Values estimated by a neural network for possibly hypothetical materials:

Formula; Space group; System; Functional; Remark; Result
cubic ErNiSb(110) on cubic Mg₂Sn(110), fit 2; -; -; ML-r²SCAN+rVV10 with HSE06 band edges; 4f levels left out; valence offset (film less substrate) -0.1 eV
Cr3Ge9B36C; R3m; -; ML-r2SCAN; without LO-TO splitting; highest zone-center phonon 1125 cm-1
cubic K₂O(111) with a hexagonal WC(11-20) overlayer; -; -; ML-r²SCAN+rVV10 with HSE06 band edges; this method failed a lab check; electron barrier 2.0 eV
amorphous Te-Sb-Se (22 at.% Sb and 4 at.% Se, balance Te); -; -; an ML model of a learned potential; -; density 6.0 g/cm³
CdTe; F-43m; substitutional nitrogen on the tellurium site (N_Te); ML-r²SCAN+rVV10 with HSE06 band edges; further charges may be stable; transition level above valence band (0/-1) 0.1 eV
ZrC; P6₃mc; -; ML-r2SCAN; -; mean linear thermal expansion at 300 K 5 ppm/K
LiBe30CdPd4; P3m1; -; ML-r2SCAN; -; formation energy -0.2 eV/atom
amorphous SiMgON (27 at.% Si, 11.6 at.% Mg, 52.8 at.% O and 8.6 at.% N); -; -; ML-r²SCAN+rVV10; a learned potential made the glass; formation energy -2.7 eV/atom
RbKCs2S2; P4mm; -; ML-r²SCAN+rVV10; -; electron effective mass 0.4 m_e
CMoSeO₃; P-6m2; -; ML-HSE06; -; electronic permittivity 5.1
F-43m InP(111)B on P63mc BeO(10-10); -; -; ML-r²SCAN+rVV10; this method failed a lab check; work of separation 0.6 J/m²
trigonal HfS₂(0001) with an orthorhombic Cr₃C₂(001) overlayer; -; -; ML-r²SCAN+rVV10 with HSE06 band edges; this method failed a lab check; electron barrier 0.3 eV